Estimates, from a fitted model

For each compound: ML-estimated heat of formation [eV per atom]; ML-estimated thermal conductivity k [W m⁻¹ K⁻¹]; ML-estimated melting point [K]; ML-estimated modulus of rigidity [gigapascals]; ML-estimated mean atomic volume [Å³ per atom]
NaN: -0.09, 9, 730, 19.9, 14.57
Ho2Sn5S3O10: -2.16, 2.7, 1600, 50.1, 15.32
SiNiO3: -2.38, 7.1, 1800, 79, 10.12
Cu16Te7: -0.14, 9, 1200, 20.9, 18.03
AgCuF3: -1.57, 1.4, 890, 19.0, 12.42
SmOF: -4.18, 4.9, 2500, 65, 14.15
TmSi2As10: -0.27, 2.3, 980, 32.0, 21.8
K2HgF4: -2.39, 1.4, 860, 11.9, 18.28
Ba2Zr: 0.08, 4.3, 1000, 8.3, 45.1
Mg3Os: -0.02, 17, 1300, 39.7, 18.48
AlFe3O9: -1.56, 6.8, 1200, 60, 11.07
K7S6NO18: -1.80, 1.2, 690, 10.9, 16.90
Ba5PN5: -0.92, 1.3, 1300, 19.9, 23.0
TlMoTaO6: -2.23, 1.3, 1300, 29.3, 15.44
P3Cu2: -0.17, 3.4, 1000, 50.1, 15.96
Y2Si2O2: -2.41, 5.5, 2000, 67, 17.11
K2RuBr6: -1.16, 0.63, 720, 6.2, 30.5
MgNb2: 0.05, 18, 1600, 45.1, 18.88
K3Cu2Se18Br5: -0.40, 0.78, 590, 7.9, 28.4
In0.35Pd1.65: -0.34, 61, 1600, 50, 15.45
GeRu3: -0.09, 17, 1900, 104, 13.72
Hf5Sb3: -0.68, 4.1, 2200, 48.9, 21.8
Cu5NiSn8Ir: -0.17, 30, 960, 42.7, 18.40
Y0.78Zr0.22: -0.07, 12, 1600, 25.8, 30.6
Be2AsCl7: -1.28, 1.2, 360, 5.6, 25.4
BaCuSe2: -1.24, 0.9, 1300, 21.3, 25.6
LaCl3O12: -0.70, 2.1, 530, 15.0, 13.71
InRh3: -0.22, 24, 1700, 68, 15.15
Cs3LiBr4: -2.04, 0.53, 810, 8.0, 37.0
Mg3Al4O9: -3.35, 12, 2100, 110, 9.41
KYbCl4: -2.49, 1.2, 950, 9.8, 28.6
LaSi3: -0.51, 19, 1500, 48.6, 19.57